Surrogate-model predictions

| crystal | functional | remark | work of separation [J/m²] |
|---|---|---|---|
| wurtzite-structured GaN(10−10) covered by Ni(111) | estimated r2SCAN+rVV10 | this method failed its lab check | 2.55 |
| Pm-3m NbRh3(100) on P213 CoSi(100) | estimated r2SCAN+rVV10 | - | 4.4 |
| Pm-3m VTc(110)/Pmmn Cu3Sn(001) interface | estimated r2SCAN+rVV10 | - | 3.25 |
| Fm-3m ErSb(100) on Pm-3m BaSnO3(100) | estimated r2SCAN+rVV10 | this method failed a lab check: work of separation | 2.24 |
| I4/mcm CoSn2(101)/R3m NiS(11-20) interface | estimated r2SCAN+rVV10 | - | 1.28 |
| I4/mmm NbPd3(112)/Pnma IrGe(001) interface | estimated r2SCAN+rVV10 | - | 3.43 |
| Si3N4(10−10) (β-silicon nitride type) covered by Mg(0001) | estimated r2SCAN+rVV10 | this method failed its lab check | 1.14 |
| C2/m Ni3Sn4(001) on Pnma SrZrO3(010) | estimated r2SCAN+rVV10 | this method failed a lab check: work of separation | 1.2 |